Estimates, from a fitted model

Columns: ML-estimated bandgap [electron volts]; ML-estimated Debye temperature [K]; ML-estimated Young's modulus [GPa]; ML-estimated bulk modulus [GPa]; ML-estimated volume per atom [Å³]
Hg5.94Mg0.06Rb2S7, 1.60, 152, 35.0, 37.3, 26.6
Cs0.9FRb0.1, 9.55, 173, 26.6, 25.2, 26.9
V0.9P0.1O2, 1.09, 531, 136, 133, 11.45
KMg3In6GaTe14, 1.44, 161, 31.2, 23.0, 34.3
Nb2SnTe4, 0.17, 199, 76, 56, 27.4
Li0.1Na0.9AsSe2, 1.72, 188, 27.9, 21.3, 25.4
NiMg7O8, 4.77, 880, 297, 163, 9.33
AlAs0.17Sb0.83, 1.59, 306, 80, 60, 27.7
KSb3Se5 (No. 14), 1.31, 159, 27.5, 21.5, 29.2
MoSe0.9Te1.1, 1.17, 229, 77, 44.7, 22.7
Sc0.2Bi0.8In2GaS6, 1.89, 239, 55, 41.6, 23.3
Rb3V0.95Sc0.05S4, 2.19, 174, 19.1, 18.6, 31.2
KH2(NO3)3, 4.41, 262, 20.2, 16.4, 12.29
Sr0.1Pb0.9Te0.5Se0.35S0.15, 0.49, 172, 60, 43.7, 31.0
KHgP, 0.47, 200, 49.0, 33.1, 27.4
Re2SO6, 1.71, 338, 138, 105, 12.80